Surrogate-model predictions

| formula | method | remark | work per unit area to separate the interface into two free surfaces [J m⁻²] |
|---|---|---|---|
| ScAl3(100) (Pm-3m)/CaSnO3(010) (Pnma) | ML-estimated r2SCAN+rVV10 | this method failed a lab check: work of separation | 2.79 |